Within ML-r²SCAN+D3, amorphous Si₁₂As₃₁Sb₁₆Te₃₁S₁₀ (at.%) (remark: a learned potential made the glass) is found to have an estimated gap without tail states of 1.3 eV. amorphous (SiO₂)₀.₇₇₃(Al₂O₃)₀.₁₇₈(La₂O₃)₀.₀₄₉ was studied in ML-DFT-r2SCAN (remark: a learned potential made the glass), where its estimated gap with tail states equals 4.4 eV. Within ML-DFT-r2SCAN, amorphous Si₀.₆₁Ti₀.₂₁Sr₀.₁₈O₁.₀₀₇N₀.₅₄₂ (remark: a learned potential made the glass) is found to have an estimated gap with tail states of 2.2 eV. amorphous (Ga₂O₃)₀.₆₄(Sc₂O₃)₀.₃₆ was studied in ML-DFT-r2SCAN (remark: a learned potential made the glass), where its estimated gap with tail states equals 3.5 eV. Within ML-DFT-HSE06, amorphous Ge₉Te₂₀Se₇₁ (at.%) (remark: a learned potential made the glass) is found to have an estimated gap without tail states of 1.9 eV. Within ML-DFT-HSE06, amorphous Si94Ti6 oxynitride with 23% N (remark: a learned potential made the glass) is found to have an estimated gap with tail states of 3.5 eV. amorphous (SiO₂)₀.₈₉₅(Sc₂O₃)₀.₁₀₅ was studied in ML-DFT-r2SCAN (remark: a learned potential made the glass), where its estimated gap with tail states equals 4.5 eV. Within ML-DFT-r2SCAN, amorphous Sb48La46Ti6 oxynitride with 30% N (remark: a learned potential made the glass) is found to have an estimated gap with tail states of 2.4 eV. Within ML-DFT-HSE06, amorphous Ge₅As₂₁Sb₇Te₆₇ (at.%) (remark: a learned potential made the glass) is found to have an estimated gap without tail states of 1.2 eV. amorphous Ga₇Ge₄₅Te₂₁Se₂₇ (at.%) was studied in ML-DFT-HSE06 (remark: a learned potential made the glass), where its estimated gap without tail states equals 1.5 eV. Within ML-DFT-r2SCAN, amorphous (Al₂O₃)₀.₅₇₅(SiO₂)₀.₃₄₆(TiO₂)₀.₀₇₉ (remark: a learned potential made the glass) is found to have an estimated gap with tail states of 3.3 eV. amorphous Si₀.₆₉Sc₀.₂₃Al₀.₀₈O₁.₄₁₁N₀.₂₈₉ was studied in ML-DFT-r2SCAN (remark: a learned potential made the glass), where its estimated gap with tail states equals 3.5 eV. Within ML-DFT-HSE06, amorphous Si₀.₅₆Al₀.₄₄O₀.₉₆₅N₀.₅₄₃ (remark: a learned potential made the glass) is found to have an estimated gap with tail states of 4.5 eV. amorphous La57Mg23As20 oxide was studied in ML-DFT-HSE06 (remark: a learned potential made the glass), where its estimated gap with tail states equals 4.9 eV. amorphous (SrO)₀.₅₇(SiO₂)₀.₃₅₅(Y₂O₃)₀.₀₇₅ was studied in ML-DFT-r2SCAN (remark: a learned potential made the glass), where its estimated gap with tail states equals 4.0 eV. amorphous As7Ga13Se52Te28 was studied in ML-r²SCAN+D3 (remark: a learned potential made the glass), where its estimated gap without tail states equals 1.1 eV. amorphous Si₀.₇₃Sr₀.₂₇O₁.₀₅₃N₀.₄₅₁ was studied in ML-DFT-HSE06 (remark: a learned potential made the glass), where its estimated gap with tail states equals 4.3 eV. Within ML-DFT-HSE06, amorphous As18Sb9Te73 (remark: a learned potential made the glass) is found to have an estimated gap without tail states of 1.2 eV. amorphous (Al₂O₃)₀.₂₅₆(Y₂O₃)₀.₂₄₈(SiO₂)₀.₂₇₁(TiO₂)₀.₂₂₆ was studied in ML-DFT-HSE06 (remark: a learned potential made the glass), where its estimated gap with tail states equals 4.7 eV. amorphous La₀.₉₁Sc₀.₀₉O₀.₇₉₇N₀.₄₆₈ was studied in ML-DFT-HSE06 (remark: a learned potential made the glass), where its estimated gap with tail states equals 2.9 eV. Within ML-DFT-HSE06, amorphous (Al₂O₃)₀.₂₈₂(TiO₂)₀.₄₇₄(SiO₂)₀.₂₄₄ (remark: a learned potential made the glass) is found to have an estimated gap with tail states of 4.3 eV. Within ML-DFT-r2SCAN, amorphous Al57Mg25Si18 oxide (remark: a learned potential made the glass) is found to have an estimated gap with tail states of 4.0 eV. amorphous Y₀.₄₅Si₀.₃₅Ta₀.₂O₁.₄₁₁N₀.₃₁ was studied in ML-DFT-r2SCAN (remark: a learned potential made the glass), where its estimated gap with tail states equals 3.3 eV. amorphous Ga₉Ge₁₅Te₇₆ (at.%) was studied in ML-r²SCAN+D3 (remark: a learned potential made the glass), where its estimated gap without tail states equals 0.9 eV.